Properties predicted by machine learning for real and hypothetical materials (not calculations):

[ML-r2SCAN+U] YCo3O6 [C2/m]: estimated band gap = 2.84 eV
[ML-r²SCAN] trigonal RhSb2 [No. 164]: phonon-limited resistivity at 300 K = 27.3 μΩ cm
[ML-r2SCAN+rVV10] 1L-ZrNCl in contact with Tl(0001): unrelaxed work of separation = 0.37 J/m²
[ML-r2SCAN with hybrid band edges] a-SrO/1L-WS2 insulator-semiconductor interface (remark: a learned potential made the glass; this method failed a lab check): electron barrier = 2.51 eV